Learned estimates of DFT results for known or invented materials (not first-principles results):

Calculations on PbZrO3/Ba0.5Sr0.5TiO3 on NaTaO3(001) with an ML model of a dielectric-dependent hybrid with spin–orbit coupling (remark: this method failed a lab check) yield a conduction band step from PbZrO3 to Ba0.5Sr0.5TiO3 of -0.47 eV.

Calculations on the CaSnO3–CaGe0.25Hf0.75O3 heterointerface, strained to SrHf0.25Ge0.75O3 (001) with an ML model of a dielectric-dependent hybrid with spin–orbit coupling (remark: this method failed a lab check) yield a conduction band step from CaSnO3 to CaHf0.75Ge0.25O3 of 1.88 eV.